Estimates, from a fitted model

For each compound: ML-estimated elastic constant C44 [GPa]; ML-estimated melting temperature T_m [K]; ML-estimated hardness [GPa]; ML-estimated Debye temperature Θ_D [K]; ML-estimated thermal conductivity [W/(m K)]
PrI3O12, 24.0 799 3.49 280 1.98
Cu3Al2(SiO4)3, 89 1720 14.6 690 5.3
BeSiF6, 41.0 650 3.94 460 5.9
hexagonal Sb5Si3 (space group P63/mcm, no. 193), 22.7 784 3.25 210 11.2
O0.5Ge1.5, 24.7 877 4.41 290 9.3
selenium monoxide (SeO), 11.8 496 1.63 190 3.74
CaIF, 13.2 1148 1.35 210 2.33
CuMnGa, 61 1048 3.82 340 14.9